# Neural-network predictions for real and hypothetical materials

## As₁₈Ge₁₄Se₆Si₂₁Te₄₁ glass
ML-r2SCAN+D3 results
remark: a learned potential made the glass
formation energy: 0.03 eV/atom

## Ta₀.₅₇Si₀.₄₃O₂.₂₈₅ glass
ML-r²SCAN results
remark: a learned potential made the glass
formation energy: -2.93 eV/atom

## Si₀.₆₇La₀.₃₃O₁.₈₃₅ glass
ML-r²SCAN results
remark: a learned potential made the glass
formation energy: -3.20 eV/atom

## Ge₅₁Sb₂₃Te₂₆ glass
ML-r2SCAN+D3 results
remark: a learned potential made the glass
formation energy: 0.04 eV/atom

## Si₀.₄₅Sr₀.₃₂La₀.₂₃O₁.₅₆₅ glass
ML-r²SCAN results
remark: a learned potential made the glass
formation energy: -3.28 eV/atom

## Si₀.₄₈Ta₀.₃₉La₀.₀₉Sc₀.₀₄OxNy glass (N/(N+O) = 0.4)
ML-r²SCAN results
remark: a learned potential made the glass
formation energy: -2.20 eV/atom

## Si₀.₇₉Al₀.₁₃Y₀.₀₈OxNy glass (N/(N+O) = 0.37)
ML-r²SCAN results
remark: a learned potential made the glass
formation energy: -2.23 eV/atom

## As₃₃Ge₁₃Se₃₆Te₁₈ glass
ML-r2SCAN+D3 results
remark: a learned potential made the glass
formation energy: -0.01 eV/atom

## amorphous Si64Ta36 oxynitride with 26% N
ML-r²SCAN results
remark: a learned potential made the glass
formation energy: -2.34 eV/atom

## As₃₅Se₅₁Te₁₄ glass
ML-r2SCAN+D3 results
remark: a learned potential made the glass
formation energy: 0.00 eV/atom

## Si₀.₉Sc₀.₁O₁.₉₅ glass
ML-r²SCAN results
remark: a learned potential made the glass
formation energy: -2.97 eV/atom

## amorphous Si22Sb6Te46Se26
ML-r2SCAN+D3 results
remark: a learned potential made the glass
formation energy: -0.11 eV/atom

## As₂₄Ge₈Te₆₈ glass
ML-r2SCAN+D3 results
remark: a learned potential made the glass
formation energy: 0.11 eV/atom

## Ge₀.₅La₀.₄₃Sc₀.₀₇OxNy glass (N/(N+O) = 0.4)
ML-r²SCAN results
remark: a learned potential made the glass
formation energy: -2.16 eV/atom

## amorphous Ge24Ga18S58
ML-r2SCAN+D3 results
remark: a learned potential made the glass
formation energy: -0.44 eV/atom

## Sc₀.₃₈Te₀.₃₇Ta₀.₂₅OxNy glass (N/(N+O) = 0.38)
ML-r²SCAN results
remark: a learned potential made the glass
formation energy: -1.92 eV/atom

## amorphous Si73Sr27 oxide
ML-r²SCAN results
remark: a learned potential made the glass
formation energy: -3.03 eV/atom

## Al₀.₄₁Si₀.₃₃Mg₀.₂₆O₁.₅₃₅ glass
ML-r²SCAN results
remark: a learned potential made the glass
formation energy: -3.00 eV/atom

## amorphous Ge35Si10Te35S20
ML-r2SCAN+D3 results
remark: a learned potential made the glass
formation energy: -0.09 eV/atom

## La₀.₃₇Al₀.₃₂Si₀.₂₄Ta₀.₀₇O₁.₆₉ glass
ML-r²SCAN results
remark: a learned potential made the glass
formation energy: -3.34 eV/atom

## Si₀.₇₄Mg₀.₂Y₀.₀₆OxNy glass (N/(N+O) = 0.31)
ML-r²SCAN results
remark: a learned potential made the glass
formation energy: -2.32 eV/atom

## amorphous Si96Y4 oxide
ML-r²SCAN results
remark: a learned potential made the glass
formation energy: -2.95 eV/atom

## Si₀.₆₃Y₀.₁₉Ta₀.₁₈OxNy glass (N/(N+O) = 0.4)
ML-r²SCAN results
remark: a learned potential made the glass
formation energy: -2.26 eV/atom

## Ti₀.₄₄Si₀.₃₈Mg₀.₁₈O₁.₈₂ glass
ML-r²SCAN results
remark: a learned potential made the glass
formation energy: -2.96 eV/atom